Surrogate-model predictions

Calculations on antifluorite K$_{2}$S (111) covered by cubic PdCu$_{3}$ (110) with ML-r2SCAN+rVV10 (remark: this method failed a lab check: work of separation) yield a work of separation per unit area of 0.81 J m-2.
With ML-r2SCAN+rVV10, we obtain for P4/mmm FePt(001) on Pca21 ZrO2(100) (remark: this method failed a lab check: work of separation) a work of separation per unit area of 2.09 J m-2.
With ML-r2SCAN+rVV10, we obtain for tetragonal SrS$_{2}$ (112) covered by body-centered cubic Mo (110) (remark: this method failed a lab check: work of separation) a work of separation per unit area of 2.96 J m-2.
With ML-r2SCAN+rVV10, we obtain for antiperovskite Ti$_{3}$AlC (100) covered by cubic Fe (110) a work of separation per unit area of 4.37 J m-2.
With ML-r2SCAN+rVV10, we obtain for Pm-3m YPt3(100) on I41/amd HfSiO4(110) (remark: this method failed a lab check: work of separation) a work of separation per unit area of 1.11 J m-2.
Calculations on L12 TmIn$_{3}$ (110) covered by tetragonal NbAs (101) with ML-r2SCAN+rVV10 yield a work of separation per unit area of 2.09 J m-2.
Calculations on P41212 TeO2(100) on Pnma InSbS3(001) with ML-r2SCAN+rVV10 yield a work of separation per unit area of 0.19 J m-2.
With ML-r2SCAN+rVV10, we obtain for Zr (0001) on corundum-type Ga$_{2}$O$_{3}$ (11−20) (remark: this method failed a lab check: a work of adhesion's change between two substrates) an interface separation energy of 3.97 J m-2.
Calculations on cubic BaMoO$_{3}$ (100) covered by face-centered cubic Au (110) with ML-r2SCAN+rVV10 yield a work of separation per unit area of 1.53 J m-2.
Calculations on Fm-3m Cu(100) on Pm-3m ThRh3(110) with ML-r2SCAN+rVV10 yield a work of separation per unit area of 3.62 J m-2.
Calculations on Im-3m Li(110) on Fm-3m ScSe(100) with ML-r2SCAN+rVV10 yield a work of separation per unit area of 0.84 J m-2.
With ML-r2SCAN+rVV10, we obtain for orthorhombic P$_{2}$O$_{5}$ (100) covered by monoclinic TaSb$_{2}$ (20-1) (remark: this method failed a lab check: work of separation) a work of separation per unit area of 0.14 J m-2.
Calculations on orthorhombic RuSb$_{2}$ (101) covered by tetragonal CoPt (001) with ML-r2SCAN+rVV10 (remark: this method failed a lab check: work of separation) yield a work of separation per unit area of 2.78 J m-2.
Calculations on tetragonal InGaSb$_{2}$ (100) [zincblende (110)] covered by cubic ScN (100) with ML-r2SCAN+rVV10 yield a work of separation per unit area of 0.52 J m-2.
Calculations on tetragonal BaNb$_{7}$O$_{9}$ (001) covered by hexagonal NbAu$_{2}$ (10-10) with ML-r2SCAN+rVV10 yield a work of separation per unit area of 2.41 J m-2.
With ML-r2SCAN+rVV10, we obtain for orthorhombic LaRh (010) covered by face-centered cubic Pt (111) a work of separation per unit area of 3.42 J m-2.
Calculations on cubic CsPbBr$_{3}$ (110) covered by CsCl-type TiTc (100) with ML-r2SCAN+rVV10 (remark: this method failed a lab check: work of separation) yield a work of separation per unit area of 1.17 J m-2.
Calculations on tetragonal Nb$_{5}$Ge$_{3}$ (110) covered by cubic CoSi$_{2}$ (110) with ML-r2SCAN+rVV10 yield a work of separation per unit area of 4.32 J m-2.
With ML-r2SCAN+rVV10, we obtain for Pnma CoB(001) on Cmcm InVO4(011) (remark: this method failed a lab check: work of separation) a work of separation per unit area of 1.94 J m-2.
Calculations on hcp Er (0001) covered by face-centered cubic Au (111) with ML-r2SCAN+rVV10 yield a work of separation per unit area of 3.66 J m-2.
With ML-r2SCAN+rVV10, we obtain for Al (001) on Al-terminated V$_{2}$AlC (0001) (remark: this method has passed no lab check, and failed one on pairs that react) an interface separation energy of 2.34 J m-2.
With ML-r2SCAN+rVV10, we obtain for Fd-3m LiZn(100) on Fm-3m TaC(100) a work of separation per unit area of 2.22 J m-2.
Calculations on P-3m1 Ag2F(10-10) on P63/mmc InGaO3(11-20) with ML-r2SCAN+rVV10 (remark: this method failed a lab check: work of separation) yield a work of separation per unit area of 1.35 J m-2.
Calculations on tetragonal Pt$_{2}$Si (112) covered by α-Ta (110) with ML-r2SCAN+rVV10 yield a work of separation per unit area of 4.47 J m-2.